| Compound | Symmetry | Theory | Elastic constant (C44) [GPa] |
|---|---|---|---|
| Ca4Mg2Sb3As3Rh8 | R-3m | ML-r²SCAN | 41.1 |
| NbFe9Si7Rh14 | P2 | ML-r²SCAN | 90.8 |
| Zr2Se3 | C2/m | ML-r²SCAN | 51.4 |
| Sr3Si2O7 | I4/mmm | ML-r²SCAN | 105.9 |